Machine-learning estimates, not calculations

At the ML-estimated r2SCAN+rVV10 level, the Rh(001)–Ti-terminated Ti2GaC(0001) interface (remark: this method has passed no lab check, and failed one on pairs that react) shows a work of separation of 6.4 J/m².
At the ML-estimated r2SCAN+rVV10 level, trigonal Co2AlSi2(0001) on top of tetragonal PbTiO3(100) (remark: this method failed a lab check: work of separation) shows a work of separation of 1.19 J/m².
According to ML-estimated r2SCAN+rVV10, P-3m1 TiS2(0001) on P-3m1 MgBe2N2(0001) has a work of separation of 0.53 J/m².
At the ML-estimated r2SCAN+rVV10 level, P63/mmc Ti2AlC(0001) on P6/mmm SrAg5(10-10) shows a work of separation of 2.82 J/m².
According to ML-estimated r2SCAN+rVV10, R-3m SrSn2As2(0001) on Fd-3m LuIr2(100) has a work of separation of 1.98 J/m².
According to ML-estimated r2SCAN+rVV10, Pm-3m LaSn3(111) on P213 RhSi(111) has a work of separation of 2.89 J/m².
According to ML-estimated r2SCAN+rVV10, Pm-3m NdCd(100) on R-3m Ti8C5(01-12) has a work of separation of 2.22 J/m².
According to ML-estimated r2SCAN+rVV10, tetragonal CuAl2(110) on top of TiSi2(010) [Fddd] has a work of separation of 2.65 J/m².
According to ML-estimated r2SCAN+rVV10, P-3m1 PtTe2(0001) on I4/mmm TiAl3(101) has a work of separation of 1.51 J/m².
At the ML-estimated r2SCAN+rVV10 level, the Y(0001)–WO3(010) interface (remark: this method failed a lab check: a work of adhesion's change between two substrates) shows a work of separation of 3.84 J/m².
At the ML-estimated r2SCAN+rVV10 level, Fm-3m Ag(100) on Cmcm NbB(010) shows a work of separation of 2.81 J/m².
According to ML-estimated r2SCAN+rVV10, cementite-type Cr3C(011) on top of cubic LuRh2(100) has a work of separation of 4.27 J/m².
At the ML-estimated r2SCAN+rVV10 level, δ-Ni2Si(101) on top of trigonal BaMg2P2(0001) (remark: this method failed a lab check: work of separation) shows a work of separation of 1.73 J/m².
At the ML-estimated r2SCAN+rVV10 level, orthorhombic SnS(100) on top of trigonal Ac2O3(0001) shows a work of separation of 0.62 J/m².
At the ML-estimated r2SCAN+rVV10 level, cubic TbHg(110) on top of hexagonal Ti5Si3(10-10) shows a work of separation of 3.05 J/m².
According to ML-estimated r2SCAN+rVV10, Pnma Cs2S(001) on I-42d MgSiAs2(110) has a work of separation of 0.55 J/m².
At the ML-estimated r2SCAN+rVV10 level, cubic ScPt3(110) on top of bcc W(110) shows a work of separation of 5.2 J/m².
According to ML-estimated r2SCAN+rVV10, cubic ZrOS(110) on top of tetragonal HgCdTe2(100) [zincblende (110)] has a work of separation of 0.42 J/m².
According to ML-estimated r2SCAN+rVV10, cubic Nb3Pt(100) on top of cubic C(100) (remark: this method failed a lab check: work of separation) has a work of separation of 5.19 J/m².
According to ML-estimated r2SCAN+rVV10, orthorhombic IrSi(010) on top of hexagonal Cr2AlC(0001) has a work of separation of 4.48 J/m².
According to ML-estimated r2SCAN+rVV10, fcc Pt(100) on top of tetragonal NbPd3(112) has a work of separation of 4.72 J/m².
According to ML-estimated r2SCAN+rVV10, C15 YNi2(110) on top of fcc Pd(100) has a work of separation of 4.37 J/m².
At the ML-estimated r2SCAN+rVV10 level, hexagonal Mg(0001) on top of FeB-type ZrGe(010) shows a work of separation of 1.7 J/m².
At the ML-estimated r2SCAN+rVV10 level, Fm-3m LaMg3(111) on Fd-3m TiW(111) [bcc (111)] shows a work of separation of 2.94 J/m².